- Y2Zr2O7 [P21/c], (10-1) surface: ML-r²SCAN IP 6.32 eV
- SrInCl3 [Cmcm], (130) surface: ML-r2SCAN+rVV10 IP 5.31 eV
- Nd3GaO6 [Cmc21], (310) surface: ML-r²SCAN (remark: 4f levels left out) IP 5.16 eV
- MgCd4S5 [P3m1], (01-12) surface: ML-r²SCAN IP 6.30 eV